A fitted model's guesses for possibly hypothetical materials.

Task: estimate the ML-r²SCAN result for non-crystalline SnO$_{2}$-GeO$_{2}$ (molar ratio 55:45) (remark: a learned potential made the glass).
Answer: dielectric constant κ (static) 11.5

Task: estimate the ML-r2SCAN with HSE06 band edges result for the MoNi$_{3}$/AlN(000$\bar{1}$) interface (remark: this method failed a lab check).
Answer: E$_{c}$ − E$_{F}$ at the interface 3.11 eV

Task: estimate the ML-r2SCAN+rVV10 result for the ScN(001) (rock salt type)/Zr(0001) interface (remark: this method failed a lab check).
Answer: work of interfacial separation per unit area 2.12 J m⁻²

Task: estimate the ML-r²SCAN result for Sr$_{2}$Ag$_{4}$Zn$_{3}$ [Fmmm, no. 69].
Answer: bulk modulus 57 GPa